Surrogate-model predictions

According to ML-predicted r2SCAN+rVV10, NdCd(110) with a CoB(210) overlayer has a work of separation (WoS) of 3.1 J/m^2.